Surrogate-model predictions

Formula, Theory, Remark, Work of separation [J/m²]
InGaAs2 (112) (P-4m2) [zincblende (110)] with an Au2O3 (110) (Fdd2) overlayer, estimated r²SCAN+rVV10, -, 2.69
Al2TiO5 (010) (Cmcm) with a Fe3Al2Si4 (010) (Cmcm) overlayer, estimated r²SCAN+rVV10, this method failed a lab check: work of separation, 1.94
MoS2 (0001) (P63/mmc) with a Nb (110) (Im-3m) overlayer, estimated r²SCAN+rVV10, this method failed a lab check: work of separation, 1.77
Sr (10-10) (P63/mmc) with a HoTl (110) (Pm-3m) overlayer, estimated r²SCAN+rVV10, -, 1.4
AgMg (110) on PdCoO2 (01−12), estimated r²SCAN+rVV10, "this method has passed no lab check, and failed one on pairs that react", 2.05
Fm-3m NiSi2(111) on Fm-3m NbC(100), estimated r²SCAN+rVV10, -, 2.12
Cd (0001) (P63/mmc) with a Ti5Te4 (100) (I4/m) overlayer, estimated r²SCAN+rVV10, -, 0.41
Hf (10-11) (P63/mmc) with an Au (111) (Fm-3m) overlayer, estimated r²SCAN+rVV10, -, 4.03
Y2MoO6 (010) (C2/c) with a K2Se (110) (Fm-3m) overlayer, estimated r²SCAN+rVV10, -, 0.72
Fm-3m Ca(110) on I41/a BaWO4(001), estimated r²SCAN+rVV10, this method failed a lab check: work of separation, 0.75
P63/mmc Ti2GaN(10-11) on P4/nmm BiOCl(001), estimated r²SCAN+rVV10, this method failed a lab check: work of separation, 0.75
CuZn(110) on B-ended ReB2(0001) (rhenium diboride structure), estimated r²SCAN+rVV10, "this method has passed no lab check, and failed one on pairs that react", 2.22
Na3As (0001) (P63/mmc) with a Co2Al9 (001) (P21/c) overlayer, estimated r²SCAN+rVV10, this method failed a lab check: work of separation, 1
Fd-3m Bi2Ru2O7(100) on I4/mcm Mo5Ge3(100), estimated r²SCAN+rVV10, -, 2.72
Pd2Ge (10-10) (P-62m) with a Pd (111) (Fm-3m) overlayer, estimated r²SCAN+rVV10, -, 3.32
HoHg (111) (Pm-3m) with a Pd13Te3 (111) (Fd-3m) overlayer, estimated r²SCAN+rVV10, -, 3.82